{"formula": "SrMgOTe", "sg": "P4/nmm", "xc": "ML-r²SCAN", "hole mass [m_e]": 0.71}
{"formula": "Al3Zn2BiO8", "sg": "Pmn2_1", "xc": "ML-r2SCAN+rVV10", "hole mass [m_e]": 2.26}
{"formula": "Ra3Ta2Al2CdO12", "sg": "I4mm", "xc": "ML-r²SCAN", "hole mass [m_e]": 1.89}
{"formula": "K2PoBr2Cl4", "sg": "I4/mmm", "xc": "ML-r2SCAN+rVV10", "hole mass [m_e]": 1.60}
{"formula": "Na3Al3TeS8", "sg": "R-3m", "xc": "ML-r²SCAN", "hole mass [m_e]": 1.01}
{"formula": "NaScGeS4", "sg": "Pnma", "xc": "ML-r2SCAN+rVV10", "hole mass [m_e]": 1.11}
{"formula": "Bi2CoTiO6", "sg": "P2_1/c", "xc": "ML-r2SCAN+U", "hole mass [m_e]": 2.45}
{"formula": "KTlFe2H8", "sg": "Fmm2", "xc": "ML-r2SCAN+U+rVV10", "hole mass [m_e]": 9.8}
{"formula": "CsRb3Bi4Se8", "sg": "P2", "xc": "ML-r2SCAN+rVV10", "hole mass [m_e]": 0.99}
{"formula": "Sr2PuMn4Br2O10", "sg": "P2_1", "xc": "ML-r2SCAN+U", "hole mass [m_e]": 5.1}
{"formula": "Se3H2O4", "sg": "P4_12_12", "xc": "ML-r2SCAN+rVV10", "hole mass [m_e]": 3.13}
{"formula": "LiFeSeS", "sg": "C2/m", "xc": "ML-r2SCAN+rVV10", "hole mass [m_e]": 1.20}
{"formula": "Ga2SnS4", "sg": "I4_1md", "xc": "an ML model of a calculation of effective masses (r2SCAN on HSE06's structure, without spin-orbit coupling)", "mean hole mass [mₑ]": 1.31}
{"formula": "Li2C6H4O8S2·4H2O", "sg": "P-1", "xc": "ML-r2SCAN+rVV10", "hole mass [m_e]": 8.3}
{"formula": "Rb2NpSi3O9", "sg": "P6_3/m", "xc": "ML-r²SCAN", "hole mass [m_e]": 23.7}
{"formula": "Sn2GeCl6", "sg": "R-3m", "xc": "ML-r2SCAN+U+rVV10", "hole mass [m_e]": 2.18}